{"formula": "Sr3CdMnTi3O12", "sg": "No. 166", "xc": "ML-r²SCAN+U", "m_h [m₀]": 1.93}